* Ta5VMn4 [P4/mmm]: ML-DFT-r2SCAN density of states at the Fermi level 0.413 per eV per atom
* orthorhombic HgCd₃Se₄ [Pmn2₁]: ML-r2SCAN+rVV10 and r2SCAN maximum g33 over all directions 77 mV m/N